Al2CoSi [Pnma] by ML-r2SCAN -> magnetic energy difference ΔE = E_other − E_FM (lowest-energy other order) 0 meV per magnetic atom
CoCu3Ru4O12 [Amm2] by ML-r2SCAN -> magnetic energy difference ΔE = E_other − E_FM (lowest-energy other order) -45 meV per magnetic atom